Calculated results with some random noise added

AlN (P63mc), interstitial K atoms carrying total charge +1, wurtzite / approximate r2SCAN (remark: r2SCAN's barrier changed by +0.34 eV from the smaller supercell to the larger, so it may not be converged in the cell's size) / diffusion barrier (within the (0 0 1) plane): 0.74 eV